Estimates, from a fitted model

For each compound: ML-estimated specific electrical resistance [μΩ cm]; ML-estimated highest phonon frequency [cm-1]; ML-estimated Debye temperature [K]
PdGe3 | 45.4 236 303
MgV | 33.3 306 414
RbAl27Fe2Ru3 | 80 424 437
HfO | 72 474 419
orthorhombic NdPdSi (space group Cmcm, orthorhombic) | 153 307 260
Os0.49Ru0.51 | 8.4 224 497
Ti3N | 84 602 497
CePt3 | 99 171 225